ML estimates (not calculations).

| Crystal | Theory | n-SBH [eV] |
|---|---|---|
| monoclinic tungsten trioxide-type WO$_3$($\bar{1}$01) with a NiAl(110) overlayer | ML-r²SCAN+rVV10 with HSE06 band edges | -0.09 |
| cubic perovskite-type KTaO$_3$(110) with a Cu(111) overlayer | ML-r²SCAN+rVV10 with HSE06 band edges | -0.35 |
| orthorhombic perovskite-type SrHfO$_3$(001) with a CuZn(110) overlayer | ML-r²SCAN+rVV10 with HSE06 band edges | 2.17 |
| sinoite-type Si$_2$N$_2$O(010) with a NiAl(110) overlayer | ML-r²SCAN+rVV10 with HSE06 band edges | 4.09 |